Estimates for ideal, clean interfaces

Sr-terminated orthorhombic perovskite-structured SrSnO3(010)–V(110) interface | estimated r2SCAN+rVV10 (remark: this method failed a lab check: a work of adhesion's change between two substrates) | work of separation: 1.56 J/m²
V3B2(201) covered by YGe(001) | estimated r2SCAN+rVV10 | work of separation: 2.77 J/m²
Mg(0001) covered by PdTe2(0001) | estimated r2SCAN+rVV10 | work of separation: 1.23 J/m²
Na(100) covered by bcc W(100) | estimated r2SCAN+rVV10 | work of separation: 1.27 J/m²
Fm-3m TiN(100) on I41/amd ThCl4(001) | estimated r2SCAN+rVV10 (remark: this method failed a lab check: work of separation) | work of separation: 0.66 J/m²
Cu2O(111) covered by Fe(110) | estimated r2SCAN+rVV10 (remark: this method failed a lab check: work of separation) | work of separation: 2.41 J/m²
TiSe2(0001) covered by YPt3(100) | estimated r2SCAN+rVV10 | work of separation: 1.5 J/m²
YSi(001) covered by Pt(110) | estimated r2SCAN+rVV10 | work of separation: 5.13 J/m²
Pm-3m SrTl(100) on R-3m MoB2(10-14) | estimated r2SCAN+rVV10 | work of separation: 2.12 J/m²
Na3OCl(110) covered by Mo(100) | estimated r2SCAN+rVV10 (remark: this method failed a lab check: work of separation) | work of separation: 1.48 J/m²
NaInSe2(10-11) covered by trigonal La2O3(0001) | estimated r2SCAN+rVV10 | work of separation: 0.61 J/m²
P-421c Pd4Se(100) on Pnma TiSi(001) | estimated r2SCAN+rVV10 | work of separation: 4 J/m²
β-YF3-structured YF3(010)–Ta(110) interface | estimated r2SCAN+rVV10 (remark: this method failed a lab check: a work of adhesion's change between two substrates) | work of separation: 0.74 J/m²
P4/mmm CuAu(110) on Fm-3m CsF(100) | estimated r2SCAN+rVV10 (remark: this method failed a lab check: work of separation) | work of separation: 0.32 J/m²
Cmcm SrSn(111) on I-42m V3S(110) | estimated r2SCAN+rVV10 | work of separation: 1.46 J/m²
bcc W(111) covered by HfSi(001) | estimated r2SCAN+rVV10 | work of separation: 3.88 J/m²
P-6m2 MoC(10-10) on F-43m InAs(110) | estimated r2SCAN+rVV10 (remark: this method failed a lab check: work of separation) | work of separation: 1.63 J/m²
LuVO4(110) covered by Ru2Si(010) | estimated r2SCAN+rVV10 (remark: this method failed a lab check: work of separation) | work of separation: 1.09 J/m²
Sr3SiO(010) covered by Ni2B(211) | estimated r2SCAN+rVV10 (remark: this method failed a lab check: work of separation) | work of separation: 1.78 J/m²
Sb2Te3(0001) covered by CuAl2(110) | estimated r2SCAN+rVV10 (remark: this method failed a lab check: work of separation) | work of separation: 0.65 J/m²
LaRh(001) covered by PdAs2(100) | estimated r2SCAN+rVV10 | work of separation: 2.36 J/m²
InGaZnO4(11-20) covered by InVO4(010) | estimated r2SCAN+rVV10 | work of separation: 0.7 J/m²
SmRh(111) covered by LiGa(111) | estimated r2SCAN+rVV10 | work of separation: 2.1 J/m²
Pm-3m CuAu3(111) on Pmc21 ScAlN2(100) [wurtzite (11-20)] | estimated r2SCAN+rVV10 (remark: this method failed a lab check: work of separation) | work of separation: 1.67 J/m²